Rough figures, taken from calculations and perturbed at random.

For a system consisting of the C–B complex (C_N–B_Al) in wurtzite aluminum nitride (remark: B_Al–C_N(+5) has rearranged away from the named sites; B_Al–C_N(+5) may not be converged; C_N(+4) may not be converged), the approximate DFT-r2SCAN pairing energy for (B_Al-C_N)^{+5} formed from B_Al^{+1} + C_N^{+4} (> 0 is attractive) is 3.15 eV.
Approximate DFT-r2SCAN | the B–B complex (B_Si–B_C) in 3C-silicon carbide | pairing energy for (B_C-B_Si)^{-2} formed from B_C^{-1} + B_Si^{-1} (> 0 is attractive) | -0.02 eV
The approximate DFT-HSE06 pairing energy for E_F = E_v + E_g/2 (> 0 is attractive) for the vacancy–Si complex (Vac_O–Si_Hf) in hafnon (hafnium silicate) is about 0.84 eV.
With approximate DFT-r2SCAN, the pairing energy for (Be_Ga-Vac_N)^{+2} formed from Be_Ga^{-1} + Vac_N^{+3} (> 0 is attractive) for the vacancy–Be complex (Vac_N–Be_Ga) in wurtzite gallium nitride is 2.4 eV.
The approximate DFT-r2SCAN pairing energy for (C_N-F_i)^{-2} formed from C_N^{-1} + F_i^{-1} (> 0 is attractive) for the F–C complex (F_i–C_N) in alpha-gallium nitride (remark: C_N–F_i can rearrange into a lower defect; F_i can rearrange into a lower defect) is about -0.29 eV.
Result for the vacancy–Si complex (Vac_P–Si_Ga) in zinc-blende gallium phosphide (No. 216) (remark: Si_Ga–v_P can rearrange into a lower defect; v_P can rearrange into a lower defect), approximate DFT-r2SCAN level, pairing energy for (Si_Ga-Vac_P)^{+2} formed from Si_Ga^{+1} + Vac_P^{+1} (> 0 is attractive): -0.3 eV.
We consider the vacancy–Zn complex (Vac_O–Zn_Al) in alpha-alumina, for which the approximate DFT-r2SCAN pairing energy for (Zn_Al-Vac_O)^{+1} formed from Zn_Al^{-1} + Vac_O^{+2} (> 0 is attractive) is about 1.46 eV.
Approximate PBE0 puts the pairing energy for (Mg_B-N_B)^{+1} formed from Mg_B^{0} + N_B^{+1} (> 0 is attractive) for Mg on B's site next to N on B's site in h-BN (P63/mmc) at about 1.95 eV.
In approximate DFT-HSE06, the pairing energy for n-type limit, E_F = E_c (> 0 is attractive) associated with the H–vacancy complex (H_i–Vac_Y) in bixbyite yttrium oxide is -1.11 eV.
